ML-r2SCAN meta-GGA predicts that CeCo2As2 [I4/mmm] has a bulk modulus of 109 GPa.
ML-r2SCAN meta-GGA predicts that Y2Sc6Si3GeTe4 [R-3m] has a shear modulus of 46 GPa.
ML-r2SCAN+rVV10 gives a-Al<sub>0.87</sub>Sn<sub>0.13</sub>O<sub>1.57</sub> (remark: a learned potential made the glass) a density of 3.8 g/cm³.
ML-HSE06 hybrid DFT gives a-Si<sub>0.81</sub>Sc<sub>0.19</sub>O<sub>1.91</sub> (remark: a learned potential made the glass) a predicted gap with tail states of 5.8 eV.
an ML model of the study of adsorption in HSE06+D4 (starting from r2SCAN's structures) gives the (110) surface of Mg2GeSe4 [I-42m] an adsorption energy of H by HSE06+D4 of 0.9 eV.
ML-r2SCAN meta-GGA gives Mg<sub>2</sub>Hg<sub>2</sub>Sb<sub>4</sub>O<sub>13</sub> [Pmn2<sub>1</sub>, orthorhombic] a static dielectric constant of 16.
ML-r2SCAN meta-GGA predicts that Ca<sub>2</sub>Sb [Im-3m, cubic] has a mean linear thermal expansion at 300 K of 19 ppm/K.
ML-r2SCAN+rVV10 gives the (10-10) facet of monocalcium aluminate (CaAl<sub>2</sub>O<sub>4</sub>) [P6<sub>3</sub>22, hexagonal] a surface energy of 1.7 J/m2.
ML-HSE06 + spin-orbit coupling gives the junction between In<sub>0.4375</sub>Ga<sub>0.5625</sub>As and Al<sub>0.9375</sub>Ga<sub>0.0625</sub>As, (001) orientation, at the in-plane lattice constant of InP (remark: this method failed a lab check) an electron barrier from the first layer into the second of 0.6 eV.
ML-r2SCAN+rVV10 with HSE06 band edges gives the YOF(0001) (R-3m)/TiO<sub>2</sub>(112) (I4<sub>1</sub>/amd) interface, lattice match 3 a valence offset (film less substrate) of 0.2 eV.
ML-r2SCAN, quasi-harmonic to first order gives SiNi<sub>3</sub>O<sub>4</sub> [Pnma, orthorhombic] a mean linear thermal expansion at 300 K by r2SCAN of 8 10⁻⁶/K.
ML-r2SCAN+U predicts that VFe(ZrO4)2 [I-4m2] has a hole mass of 2.6 m_e.
ML-r2SCAN+rVV10 predicts that a film of Sb(0001) on Sr-terminated SrHfO<sub>3</sub>(010) (remark: this method failed a lab check) has a work of separation of 0.4 J/m².
ML-HSE06 hybrid DFT predicts that Bi2SnS4 [R-3m] has an electronic permittivity of 14.
ML-r2SCAN with hybrid band edges gives amorphous La0.6B0.4O1.29N0.14 on 4H-SiC (remark: a learned potential made the glass; this method failed a lab check) an electron barrier of 0.9 eV.
ML-r2SCAN meta-GGA predicts that the La_W + W_La antisite pair in La<sub>6</sub>WO<sub>12</sub> [R-3, rhombohedral] (charge: 0) has an energy to exchange two nearby atoms of 1.7 eV.